Surrogate-model predictions for possibly hypothetical materials (not calculations).

## Y2Cu2Mg (space group Cmmm, #65)
ML-r2SCAN results
plasma energy ħω_p: 4.26 eV

## Yb5Rh2 (space group C2/c, #15)
ML-r2SCAN results
plasma energy ħω_p: 1.65 eV